Estimated by a model fitted to DFT

Q: What does ML-r2SCAN+rVV10 give for the orthorhombic Sr2Ta2O7(010)/cubic Mg2Si(110) interface?
A: The work of separation is 0.66 J m-2.

Task: estimate the ML-r2SCAN+rVV10 result for the cubic LuIr2(110)/cubic CoGa(110) interface.
Answer: work of separation 3.69 J m-2

Task: estimate the ML-r2SCAN+rVV10 result for the cubic V(100)/tetragonal OsAl2(001) interface (remark: this method failed a lab check: work of separation).
Answer: work of separation 3.18 J m-2

Task: estimate the ML-r2SCAN+rVV10 result for the hexagonal WN(0001)/tetragonal Sn(100) interface.
Answer: work of separation 3.24 J m-2